1. CaSc₂O₄ in Pnma, #62, Sc vacancy migration, ion charge: 2, path: the easiest: ML-HSE06 on a learned potential's paths Em 1.91 eV
2. TaIr2 in P6422, Ir migration by the interstitial mechanism, path: the easiest: ML-r²SCAN on a learned potential's paths Em 0.75 eV
3. Co₂ZnO₃ in C2/c, #15, Zn vacancy migration, ion charge: 2, path: the easiest: ML-r²SCAN on a learned potential's paths Em 0.77 eV
4. Ta4ON4 in I4/m, Ta migration by the interstitial mechanism, charge: 2, path: the easiest: ML-HSE06 on a learned potential's paths Em 1.48 eV
5. Hf₃Cu₂H₃N₆ in P-1, #2, Cu vacancy migration, ion charge: -3, path: the easiest: ML-r²SCAN on a learned potential's paths Em 1.01 eV
6. CaMg₂Ta₃N₄O₂ in Cm, #8, diffusion of interstitial Mg, path: the easiest: ML-r²SCAN on a learned potential's paths Em 0.81 eV
7. AgPuO4 in Cmmm, O migration by the interstitial mechanism, path: the easiest: ML-r²SCAN on a learned potential's paths Em 0.93 eV
8. Sr₅(NO₄)₃F in P6₃/m, #176, Sr vacancy migration, ion charge: 2, path: the easiest: ML-r²SCAN on a learned potential's paths Em 1.45 eV
9. K₃NaMo₂W₆O₁₈ in C2/c, #15, diffusion of interstitial Mo, ion charge: 1, path: the easiest: ML-r²SCAN on a learned potential's paths Em 1.35 eV
10. Ho₂ZnS₄ in Pnma, #62, diffusion of interstitial Zn, ion charge: 1, path: the easiest: ML-HSE06 on a learned potential's paths Em 0.77 eV
11. Sr5Zr5Al9Sn3Sb in I-4m2, Zr migration by the vacancy mechanism, path: the easiest: ML-r²SCAN on a learned potential's paths Em 1.88 eV
12. Eu₃TiO₅ in I4/mcm, #140, Eu vacancy migration, ion charge: 2, path: the easiest: ML-r²SCAN on a learned potential's paths Em 1.69 eV
13. Rh₇Os₅ in C2/m, #12, Rh vacancy migration, path: the easiest: ML-r²SCAN on a learned potential's paths Em 2.18 eV
14. Cu₂FeAlO₄ in P-3m1, #164, diffusion of interstitial Fe, ion charge: 1, path: the easiest: ML-r²SCAN+U on a learned potential's paths Em 1.01 eV
15. CaGaGe in P6₃/mmc, #194, Ca vacancy migration, path: the easiest: ML-r²SCAN on a learned potential's paths Em 1.69 eV
16. GeSb₂O₇ in P-4m2, #115, O vacancy migration, ion charge: 2, path: the easiest: ML-r²SCAN+rVV10 on a learned potential's paths Em 1.10 eV
17. Zn₄Se₃Te in P-43m, #215, Zn vacancy migration, ion charge: 2, path: the easiest: ML-HSE06 on a learned potential's paths Em 1.15 eV
18. HgSe in F-43m, Se migration by the interstitial mechanism, path: the easiest: ML-r²SCAN on a learned potential's paths Em 0.11 eV
19. Sm₂O₂(CaS₂) in P-3m1, #164, Sm vacancy migration, ion charge: 3, path: the easiest: ML-r²SCAN on a learned potential's paths Em 2.64 eV
20. Pb3SnTe4 in P4/mmm, Te migration by the interstitial mechanism, charge: 2, path: the easiest: ML-r²SCAN on a learned potential's paths Em 0.25 eV
21. C₁₄H₁₄CdN₂O₅S₂ in C2/c, #15, O vacancy migration, ion charge: -2, path: the easiest: ML-r²SCAN on a learned potential's paths Em 1.08 eV
22. C₃₆H₃₄CoN₂O₆ in P-1, #2, O vacancy migration, ion charge: -2, path: the easiest: ML-HSE06 on a learned potential's paths Em 1.36 eV
23. MgF2 in Fm-3m, F migration by the interstitial mechanism, charge: -1, path: the easiest: ML-r²SCAN on a learned potential's paths Em 0.26 eV
24. Ca₃Sn₂O₇ in Cmcm, #63, diffusion of interstitial Ca, ion charge: 2, path: the easiest: ML-HSE06 on a learned potential's paths Em 1.02 eV